Surrogate-model predictions

Task: estimate the ML-predicted DFT-r2SCAN result for Nb migration by the interstitial mechanism in Al2O3 (C2/m) (θ-phase, charge +2).
Answer: migration barrier 1.41 eV

Task: estimate the ML-predicted DFT-HSE06 result for Ba incorporated on the Ga sublattice adjacent to F incorporated on the O sublattice (Ba_Ga–F_O) in β-gallium oxide (C2/m) (remark: shallow levels aren't counted).
Answer: charge-state transition level (+1/0) referenced to the VBM 0.91 eV

Task: estimate the estimated DFT-HSE06 result for Be incorporated on the In sublattice adjacent to interstitial Cr (Be_In–Cr_i) in cubic indium oxide.
Answer: binding energy of the complex for (Be_In-Cr_i)^{+1} formed from Be_In^{-1} + Cr_i^{+2} (> 0 is attractive) 2.02 eV

Q: What does ML-predicted DFT-HSE06 give for a substitutional Cd atom adjacent to a substitutional Ga atom (Cd_Ge–Ga_Ge) in germanium-I?
A: The binding energy of the complex for neutral pair from neutral constituents (> 0 is attractive) is -0.01 eV.